Machine-learning estimates, not calculations

According to ML-r2SCAN+rVV10, Cmc21 BaZnF4(010) on Pnma ScAlO3(100) has a work of separation of 1.02 J m-2. At the ML-r2SCAN+rVV10 level, Pm-3m LuPd(110) on Fm-3m PrH2(111) shows a work of separation of 1.54 J m-2. At the ML-r2SCAN+rVV10 level, Im-3m Fe(111) on Fm-3m Th(100) shows a work of separation of 4.14 J m-2. At the ML-r2SCAN+rVV10 level, P42/nmc HfO2(001) on I-42m Zr3GeO8(101) shows a work of separation of 1.83 J m-2.